Predictions of a model fitted to DFT for possibly hypothetical materials (not first-principles results):

BaInGe2 (Pnma), (010) surface / ML-r²SCAN / WF: 3.32 eV